# Output of a DFT surrogate for materials that may not exist

Pt6As (space group P4/mmm) by ML-r2SCAN meta-GGA → cell volume per atom 15.9 Å3/atom
Sr3TaAs3O (space group Pnma) by ML-r2SCAN meta-GGA → mh* along c 1.65 m_0
K3Ce3Mg2HgSe9 (space group Cmcm) by ML-r2SCAN+rVV10 → m*_DOS,h 29.6 m_0
SrV2O4 (space group C2221), (130) surface by ML-r2SCAN+U → estimated surface gap 0.96 eV
Sc6MoO12 (space group R-3) by ML-r2SCAN meta-GGA → formation energy with SOC -3.48 eV atom⁻¹
KNaBaCaH6 (space group F-43m) by ML-r2SCAN meta-GGA → estimated Eg (direct) 3.33 eV
CoNiSi2 (space group I4/mmm) by ML-r2SCAN meta-GGA → magnetic moment 0.000 μB per atom
MoNi15Ge8Te8 (space group C2) by ML-r2SCAN+rVV10 → largest atomic magnetic moment 1.04 Bohr magnetons